Within ML-r²SCAN+rVV10, amorphous Zn62Al31Fe7 oxynitride with 37% N (remark: a learned potential made the glass) is found to have a Young's modulus of 119 GPa.